Surrogate-model predictions

## monoclinic HfO2, W on the Hf site beside a Si_O substitution
ML-estimated HSE06 results
complex binding energy, Si_O(+4) + W_Hf(+2) → Si_O–W_Hf(+6): -0.76 eV